Ag2GaAlS4 (space group I-4) by ML-DFT-r2SCAN => electronic permittivity by r2SCAN 5.74
KNa2BN2 (space group I4/mmm) by ML-DFT-r2SCAN => electronic permittivity by r2SCAN 3.01
Ag2SbAsW2O12 (space group C2/c) by ML-DFT-r2SCAN => electronic permittivity by r2SCAN 4.60
Sr2TaVO6 (space group P21/c) by ML-HSE06, on the structure from r²SCAN => electronic permittivity in HSE06 4.54